Within ML-r2SCAN, amorphous zinc silicon tungsten oxide (Zn₀.₅₃Si₀.₃₆W₀.₁₁O₁.₅₈) (remark: a learned potential made the glass) is found to have a static dielectric constant of 9.
Within ML-r2SCAN, SrAgIn₂Ga (I4mm) is found to have a predicted band gap of 0.0 eV.